| Crystal | Symmetry | System | Method | Remark | Result |
|---|---|---|---|---|---|
| a-AgAsSe (atomic ratio Ag:As:Se = 3:20:77) | - | - | ML-r²SCAN | a learned potential made the glass | static dielectric constant 12 |
| LaPd₃(100)/NdSe(100) | - | - | ML-r2SCAN+rVV10 | this method failed a lab check | work of separation W_sep 2.4 J m-2 |
| a-Si–B–O–N (34.8 at.% Si, 6.6 at.% B, 17 at.% O and 41.6 at.% N) | - | - | ML-r2SCAN+rVV10 | a learned potential made the glass | mass per unit volume 2.8 g/cm³ |
| In₀.₅Ga₀.₅As₀.₈₇₅Sb₀.₁₂₅/GaAs₁₋ₓSbₓ (x = 0.8125) heterojunction, pseudomorphic on GaSb(001) | - | - | ML-HSE06 + spin-orbit coupling | this method failed a lab check | conduction band step from the first layer to the second layer 0.5 eV |
| Hf3NbF2N2 | R-3m | (01-15) surface | ML-r²SCAN | - | workfunction 3.2 eV |
| BaMg₂As₂(0001) with a BaHfN₂(001) overlayer | - | - | ML-r2SCAN+rVV10 with HSE06 band edges | - | valence band step from the substrate to the film -0.6 eV |
| interface between Cu(001) and ZrO₂(210) (polar orthorhombic hafnia type) | - | - | ML-r2SCAN+rVV10 | this method failed a lab check | work of separation W_sep 1.2 J m-2 |
| amorphous Si78Ca14Al8 oxide | - | - | ML-r2SCAN with HSE06's shift | a learned potential made the glass; this method failed a lab check | predicted Tauc gap 7.0 eV |
| CuAuInF6 | P-31c | - | ML-HSE | - | predicted E_gap 2.1 eV |
| Au | - | dilute Y dopant | ML-r²SCAN | - | heat of solution ΔH_sol from the pure element -2.7 eV |
| Cs₈Ba₂VP₅ | R3m | v_Ba[0], Ba-rich chemical potentials | ML-r²SCAN | - | defect formation enthalpy ΔHf 2.0 eV |
| Mg₂ZnPd₉Au₆ | P6̄2m | (101̄0) slab | ML-r²SCAN | - | surface energy per unit area 1.3 J m-2 |
| Zr₃Ti₃Te₆O | P2₁/m | - | ML-r²SCAN | - | Drude plasma energy ħΩ_p 1.3 eV |
| ZrB₁₂(100)/RbNdO₂(0001) | - | - | ML-r2SCAN+rVV10 | this method failed a lab check | work of separation W_sep 0.4 J m-2 |
| 1L-WSe₂–Ti₀.₆Ta₀.₄S₂.₂ interface | - | - | ML-r2SCAN with hybrid band edges | a learned potential made the glass; this method failed a lab check | conduction-edge offset (insulator minus the semiconductor) 0.1 eV |
| FeV2N3 | P-6m2 | - | ML-r²SCAN | without LO-TO splitting | highest-frequency Γ mode without LO–TO splitting 682 1/cm |
| crystalline Pt₃Sc/Al₂O₃ interface | - | - | ML-r²SCAN | a learned potential made the glass; this method failed a lab check | effective gate work function φm,eff 4.7 eV |
| RbCsGa₂Cl₄ | P2/m | - | ML-r2SCAN+rVV10 | - | hole mass 3 m0 |
| Sn₂TeSe₃ | Pmn2₁ | - | ML-r²SCAN | - | electron-phonon resistivity at 300 K 91 micro-ohm cm |
| Ca₆Bi₃Pd₁₈O₂₈ | Cmmm | - | ML-r²SCAN | - | predicted E_gap 0.0 eV |
| ZnAl4As4Te | R3m | - | ML-r²SCAN | - | low-frequency dielectric constant 10 |
| BaTiₓGe₁₋ₓO₃ (x = 0.5)/Sr₀.₅Ca₀.₅Sn₀.₅Ti₀.₅O₃ heterojunction, pseudomorphic on Ba₀.₅Pb₀.₅TiO₃(001) | - | - | an ML model of a dielectric-dependent hybrid + spin-orbit coupling | this method failed a lab check | conduction band step from the first layer to the second layer 0.5 eV |
| Zn₂AlO₂N | Cmc2₁ | Hᵢ | ML-r2SCAN with HSE06 band edges | further charges may be stable | transition level ε(1+/0) measured from the VBM 3.3 eV |
| As(0001)/1L-InSe junction | - | - | ML-r2SCAN+rVV10 | - | Wad (unrelaxed) 0.2 J m-2 |
| Ca₂Si₃Br₇ClF₈ | P4₂/m | 300 K | ML-r2SCAN+rVV10 | - | monoisotopic lattice thermal conductivity 0.6 W m-1 K-1 |
| a-Si–Sc–Mg–O–N (28.2 at.% Si, 7.6 at.% Sc, 2.3 at.% Mg, 45.8 at.% O and 16.1 at.% N) | - | - | ML-HSE | a learned potential made the glass | predicted band gap (tail states included) 4.4 eV |
| interface between TiAl(101) and M′-fergusonite-type YTaO₄(1̄11) | - | - | ML-r2SCAN+rVV10 with HSE06 band edges | - | n-type Schottky barrier 1.3 eV |
| monolayer WSe2 on TiN(100) | - | - | ML-r2SCAN+rVV10 | - | Wad (unrelaxed) 0.6 J m-2 |
| Ta₄Ir₃Ru₉Pt₄Au₄ | R3m | - | ML-r²SCAN | - | B0 268 GPa |
| BaMo(BO3)2 | P-1 | - | ML-r2SCAN+U+rVV10 | - | shear elastic modulus 34 GPa |
| Ga₃AlN₄ | P4̄3m | Ag_Al | ML-r2SCAN with HSE06 band edges | further charges may be stable | transition level ε(0/1−) measured from the VBM 2.0 eV |
| Fm-3m LaSe(100) on C2/m Al2O3(100) | - | - | ML-r2SCAN+rVV10 with HSE06 band edges | this method failed a lab check | n-type Schottky barrier 0.9 eV |